* amorphous Ta0.6Zr0.4O2.1 on GaN: ML-r2SCAN with hybrid band edges (remark: a learned potential made the glass; this method failed a lab check) electron injection barrier 1.28 eV
* AlHf$_5$N$_8$ [F$\bar{4}$3m, No. 216]: ML-DFT-PBEsol ΔH$_f$ -1.48 eV/atom
* monoclinic In$_2$Ge$_2$O$_7$ (010)/cubic CdS (110) stack: ML-r2SCAN+rVV10 with HSE06 band edges valence band step from CdS to In$_2$Ge$_2$O$_7$ -1.77 eV
* Nb4V2Cu2O15 [I4122]: ML-r2SCAN+U estimated E$_g$ 0.40 eV